- K1 Li2 P1 Te4(103) surface (I$\bar{4}$2m): ML-r2SCAN+rVV10 tensile surface stress averaged over directions 0.24 N/m